## a-Al0.5Si0.5O1.5N0.17–MoS2 monolayer interface
ML-r2SCAN with hybrid band edges results
remark: a learned potential made the glass; this method failed a lab check
conduction-band offset ΔE_c (barrier for electrons): 2.5 eV

## amorphous Si0.5Ti0.5O1.71N0.19 on GaN
ML-r2SCAN with hybrid band edges results
remark: a learned potential made the glass; this method failed a lab check
conduction-band offset ΔE_c (barrier for electrons): 1.5 eV

## a-Ta2O5–WS2 monolayer interface
ML-r2SCAN with hybrid band edges results
remark: a learned potential made the glass; this method failed a lab check
conduction-band offset ΔE_c (barrier for electrons): 0.6 eV

## amorphous Hf0.7Si0.3O2 on InAs
ML-r2SCAN with hybrid band edges results
remark: a learned potential made the glass; this method failed a lab check
conduction-band offset ΔE_c (barrier for electrons): 3.9 eV

## a-Ta0.8Mg0.2O2.2–GaN interface
ML-r2SCAN with hybrid band edges results
remark: a learned potential made the glass; this method failed a lab check
conduction-band offset ΔE_c (barrier for electrons): 1.5 eV

## a-TiO1.71N0.19–InP interface
ML-r2SCAN with hybrid band edges results
remark: a learned potential made the glass; this method failed a lab check
conduction-band offset ΔE_c (barrier for electrons): 1.0 eV

## a-Er0.6Ge0.4O1.7–GaN interface
ML-r2SCAN with hybrid band edges results
remark: a learned potential made the glass; this method failed a lab check; 4f levels left out
conduction-band offset ΔE_c (barrier for electrons): 1.4 eV

## a-Ta0.9Nb0.1O2.5–4H-SiC interface
ML-r2SCAN with hybrid band edges results
remark: a learned potential made the glass; this method failed a lab check
conduction-band offset ΔE_c (barrier for electrons): 0.2 eV

## a-Ga0.5Hf0.5O1.5N0.17–Si interface
ML-r2SCAN with hybrid band edges results
remark: a learned potential made the glass; this method failed a lab check
conduction-band offset ΔE_c (barrier for electrons): 0.7 eV

## a-Y0.6Lu0.4O1.5–InAs interface
ML-r2SCAN with hybrid band edges results
remark: a learned potential made the glass; this method failed a lab check
conduction-band offset ΔE_c (barrier for electrons): 3.1 eV

## a-Lu0.7Zr0.3O1.65–GaN interface
ML-r2SCAN with hybrid band edges results
remark: a learned potential made the glass; this method failed a lab check
conduction-band offset ΔE_c (barrier for electrons): 1.5 eV

## a-Y0.8Hf0.2O1.16N0.29–InGaSb2 interface
ML-r2SCAN with hybrid band edges results
remark: a learned potential made the glass; this method failed a lab check
conduction-band offset ΔE_c (barrier for electrons): 2.4 eV

## a-Y0.7Ga0.3O1.09N0.27–SiGe interface
ML-r2SCAN with hybrid band edges results
remark: a learned potential made the glass; this method failed a lab check
conduction-band offset ΔE_c (barrier for electrons): 1.4 eV

## a-Sr0.8Tm0.2O1.1–4H-SiC interface
ML-r2SCAN with hybrid band edges results
remark: a learned potential made the glass; this method failed a lab check; 4f levels left out
conduction-band offset ΔE_c (barrier for electrons): -0.6 eV

## a-Mg0.7Al0.3O1.15–4H-SiC interface
ML-r2SCAN with hybrid band edges results
remark: a learned potential made the glass; this method failed a lab check
conduction-band offset ΔE_c (barrier for electrons): 0.3 eV

## a-Al0.7Si0.3SN0.43–GaN interface
ML-r2SCAN with hybrid band edges results
remark: a learned potential made the glass; this method failed a lab check
conduction-band offset ΔE_c (barrier for electrons): 2.1 eV